Crystal & Space group & System & Method & Remark & Result \\
\hline
Ba24Sn3RuO32 & Pm-3m & - & ML-DFT-HSE06 & - & predicted band gap 1.9 eV \\
Sc$_3$MnFe$_2$C$_6$ & Amm2, no. 38 & - & ML-DFT-r2SCAN & - & bulk modulus 168 GPa \\
monolayer GeS on NiTe2 & - & - & ML-r2SCAN+rVV10 & - & unrelaxed work of separation 0.4 J/m² \\
Y$_4$PtAuSe$_2$ & P2/m, no. 10 & - & ML-r2SCAN+rVV10 & - & bulk modulus 83 GPa \\
Al$_{0.25}$Ga$_{0.75}$As$_{0.0625}$Sb$_{0.9375}$–GaSb heterointerface, pseudomorphic on InP(001) & - & - & ML-HSE06 + SOC & this method failed a lab check & hole barrier from the first layer into the second -0.2 eV \\
K$_3$AuO(110) with a Mo$_2$N(001) overlayer & - & - & ML-r2SCAN+rVV10 & this method failed a lab check & work of separation 0.7 J/m² \\
amorphous Si92Mo8 oxide & - & - & ML-DFT-r2SCAN & a learned potential made the glass & formation energy -2.9 eV/atom \\
K$_8$Ba$_4$Mg$_2$GeP$_{32}$ & P-43n, no. 218 & (210) facet & ML-DFT-r2SCAN & - & ionization potential 3.8 eV \\
Nd2HoPd3C6 & Fm-3m, no. 225 & - & ML-DFT-r2SCAN & - & resistivity at 300 K 73 μΩ cm \\
Ba$_3$NpAl$_3$Co$_2$Sn$_8$O$_{28}$ & P-1, no. 2 & - & ML-DFT-r2SCAN & without LO-TO splitting & top optical phonon 756 cm⁻¹ \\
ZrPd$_3$/diamond(100) interface & - & - & ML-r2SCAN with HSE06 band edges & this method failed a lab check & electron barrier 4.3 eV \\
I4/mcm Ba3SiO5(112) on R-3c Ba3W2O9(11-20) & - & - & ML-r2SCAN+rVV10 & this method failed a lab check & work of separation 1.2 J/m² \\
HfTi$_3$Se$_3$SN$_2$ & Pmmm, no. 47 & (101) facet & ML-DFT-r2SCAN & - & work function 4.9 eV \\
Mn$_2$Rh$_3$Sb & P-3m1, no. 164 & - & ML-DFT-PBEsol & - & predicted band gap 0.0 eV \\
a-Nb–Sr–O (26.1 at.% Nb, 4.3 at.% Sr and 69.6 at.% O) & - & - & ML-r2SCAN+rVV10 & a learned potential made the glass & Young's modulus 63 GPa \\
ZnMn$_2$S$_4$ & Fd-3m, no. 227 & (100) facet & ML-DFT-r2SCAN & - & adsorption energy of N by r2SCAN 1.5 eV \\